Surrogate-model predictions

Formula	Method	Remark	W_sep [J m⁻²]
Ru(10-10) (P63/mmc) deposited on HfPdSn(100) (F-43m)	ML-r2SCAN+rVV10	this method failed a lab check: work of separation	4.19
Fm-3m NaF(100) on Fm-3m Li2O(111)	ML-r2SCAN+rVV10	-	0.34
Pm-3m TiRu(100) on P4/mmm TaRu(110)	ML-r2SCAN+rVV10	-	5.38
P63/mmc NiAs(10-11) on I-42d CuAlS2(101)	ML-r2SCAN+rVV10	this method failed a lab check: work of separation	1.22
P63/mmc Ho(10-11) on Fm-3m Pt(110)	ML-r2SCAN+rVV10	-	5.45
Fd-3m Si(111) on Pm-3m CsHgF3(100)	ML-r2SCAN+rVV10	-	2.89
Fd-3m YNi2(110) on Fm-3m NdSe(100)	ML-r2SCAN+rVV10	-	2.03
P63/mmc Cr2AlC(0001) on Fm-3m Th(100)	ML-r2SCAN+rVV10	-	3.39
Pd(100) (Fm-3m) deposited on K2SnCl6(100) (Fm-3m)	ML-r2SCAN+rVV10	this method failed a lab check: work of separation	0.45
C2/c CaAl4O7(110) on Pnma BaCu2Se2(001)	ML-r2SCAN+rVV10	-	1.4
Ta2C(0001) (P-3m1) deposited on Ta2N(10-10) (P-31m)	ML-r2SCAN+rVV10	-	4.82
TaSi2(10-10) (P6422) deposited on RuO2(110) (P42/mnm)	ML-r2SCAN+rVV10	-	3.62
R-3m PtCoO2(0001) on C2/m Sr2Ru3O10(100)	ML-r2SCAN+rVV10	-	2.42
VB2(10-12) (P6/mmm) deposited on CsPbBr3(100) (Pm-3m)	ML-r2SCAN+rVV10	this method failed a lab check: work of separation	1.53
HgCdTe2(001) (P-4m2) [zincblende (100)] deposited on Xe(100) (Fm-3m)	ML-r2SCAN+rVV10	-	0.15
Ta3Al2C(100) (P4132) deposited on Ag2SiO3(001) (P212121)	ML-r2SCAN+rVV10	this method failed a lab check: work of separation	3.19
Mg(0001) (P63/mmc) deposited on Ti(10-11) (P63/mmc)	ML-r2SCAN+rVV10	-	2.52
K(100) (Im-3m) deposited on Co(111) (Fm-3m)	ML-r2SCAN+rVV10	-	0.94
Cs2SnCl6(100) (Fm-3m) deposited on WO3(001) (P4/nmm)	ML-r2SCAN+rVV10	-	0.16
PtTe2(0001) (P-3m1) deposited on Ti2O(01-11) (P-3m1)	ML-r2SCAN+rVV10	-	1.6
ZrTe5(010) (Cmcm) deposited on HoN(100) (Fm-3m)	ML-r2SCAN+rVV10	this method failed a lab check: work of separation	0.41
NbGa3(101) (I4/mmm) deposited on ZnS(100) (F-43m)	ML-r2SCAN+rVV10	this method failed a lab check: work of separation	1.21
Sr2Nb2O7(010) (Cmc21) deposited on CuInS2(110) (I-42d)	ML-r2SCAN+rVV10	-	0.84
NbTe2(20-1) (C2/m) deposited on Ni2Si(001) (Pnma)	ML-r2SCAN+rVV10	-	1.28
Nb3S4(11-20) (P63/m) deposited on Nb3Se4(11-20) (P63/m)	ML-r2SCAN+rVV10	-	2.15
AgInS2(101) (I-42d) deposited on MgH2(110) (P42/mnm)	ML-r2SCAN+rVV10	-	0.82
LaRh2(100) (Fd-3m) deposited on NdGa2(10-12) (P6/mmm)	ML-r2SCAN+rVV10	-	3.14
I41md NbAs(001) on P4/mmm CuAu(101)	ML-r2SCAN+rVV10	-	3.65
Cmcm HfSi2(010) on Fm-3m ThN(100)	ML-r2SCAN+rVV10	-	3.82
LaSe(100) (Fm-3m) deposited on Tl(10-10) (P63/mmc)	ML-r2SCAN+rVV10	-	0.86
ThRh3(110) (Pm-3m) deposited on Ba2ZnO3(010) (C2/c)	ML-r2SCAN+rVV10	this method failed a lab check: work of separation	1.28
Ca(111) on Mo-terminated MoB2(0001)	ML-r2SCAN+rVV10	this method has passed no lab check, and failed one on pairs that react	2.23